Within ML-r2SCAN meta-GGA, hexagonal BeThSi (space group P6₃/mmc, no. 194) is found to have a shear elastic modulus of 90 GPa.